A fitted model's guesses for real and hypothetical materials (not first-principles results):

ML-DFT-r2SCAN run on Ti3Ga3Ni11Ge3Pt2W2 (Pm) finished: N(EF) = 0.52 per eV per atom
ML-DFT-r2SCAN run on InReYLa (Amm2, #38) finished: N(EF) = 0.71 per eV per atom
ML-DFT-r2SCAN run on CeGa4Si (Pbcm) finished: N(EF) = 0.39 per eV per atom
ML-DFT-r2SCAN run on Pd4AuScGe2 (R-3m, #166) finished: N(EF) = 0.41 per eV per atom
ML-DFT-r2SCAN run on IrSn5CoIn2La (P4mm, #99) finished: N(EF) = 0.40 per eV per atom
ML-DFT-r2SCAN run on CuZn11Nb2Pa3Sc (P4mm, #99) finished: N(EF) = 0.62 per eV per atom
ML-DFT-r2SCAN run on Ir2Mg3Ag4 (C2/m, #12) finished: N(EF) = 0.34 per eV per atom
ML-DFT-r2SCAN run on Au4Ga3 (Im-3m) finished: N(EF) = 0.26 per eV per atom